Surrogate-model predictions

Task: estimate the surrogate HSE result for Nb on Ga's site next to a vacancy of Ga in wurtzite GaN (space group P63mc).
Answer: E_bind for Nb_Ga^{+} + Va_Ga^{3-} ⇌ (Nb_Ga-Va_Ga)^{2-} (positive if bound) 2.23 eV

Q: What does ML-HSE give for manganese incorporated on the titanium sublattice neighboring zirconium incorporated on the titanium sublattice in anatase (TiO2)?
A: The E_bind for Mn_Ti^{0} + Zr_Ti^{0} ⇌ (Mn_Ti-Zr_Ti)^{0} (positive if bound) is 0.01 eV.

Task: estimate the ML-predicted HSE result for Au migration by the vacancy mechanism in C (space group Fd-3m) (diamond-cubic, on C's site, paired with a vacancy of C, charge 0).
Answer: migration barrier 8.18 eV

Task: estimate the ML-estimated r²SCAN result for tellurium-vacancy-assisted migration of tellurium-site selenium in zinc-blende CdTe (q = +2).
Answer: migration barrier 1.26 eV